compound; space group; system; method; remark; result
Cs6Li3Hg3As3P14 (110) surface; F-43m; -; ML-r2SCAN meta-GGA; -; surface energy 0.31 J/m²
AgGa3O6; R3; -; ML-r2SCAN meta-GGA; -; predicted band gap 1.00 eV
I4/mmm VNi3(112) on Fd-3m C(100); -; -; ML-r2SCAN+rVV10; this method failed a lab check; work of separation 5.18 J/m²
La2CrN3; Pmn21; -; ML-r2SCAN meta-GGA; -; bulk modulus 137 GPa
Y6P2Se3S; P-1; S and Se on each other's sites, charge: 0; ML-r2SCAN+rVV10; -; energy to exchange two nearby atoms 0.07 eV
AlAs (110) (F-43m)/AlF4 (10-2) (P2_1/c) heterointerface; -; -; ML-r2SCAN+rVV10 with HSE06 band edges; -; valence offset (film less substrate) 4.28 eV
1L HfSe2 supported on NbS2; -; -; ML-r2SCAN+rVV10 with HSE06 band edges; this method failed a lab check; electron barrier 1.19 eV
amorphous Fe-B-Zr (30 at.% B and 6 at.% Zr, balance Fe); -; -; ML-r2SCAN meta-GGA; a learned potential made the glass; density 7.08 g/cm³